Be2Ge2AsP3 (space group #5), for T = 300 K; ML-r2SCAN meta-GGA; phononic part of the thermal conductivity: 52 W/mK
RuPd12Sn3 (space group #123); ML-r2SCAN meta-GGA; λ × ρ0: 25.6 ×10⁻¹⁶ Ω m²
La3CuOs3 (space group #44); ML-r2SCAN meta-GGA; transverse speed of sound: 1.52 km s⁻¹
Na4LaCe3S8 (space group #5); ML-r2SCAN meta-GGA; modulus of elasticity in tension: 64 GPa
Sr2In15Sn11Te7 (space group P21/m); ML-r2SCAN meta-GGA; Im ε_inter at ħω = 2 eV: 27.8
Au2Zn2In (space group #139); ML-r2SCAN meta-GGA; transverse contraction ratio: 0.416
Zn4MnPt5 (space group #123); ML-r2SCAN meta-GGA; fractional change in magnetic moment per fractional change in volume: 0.34
CeCrGe (space group #129); ML-r2SCAN meta-GGA; largest local spin moment inside an integration sphere: 3.34 μB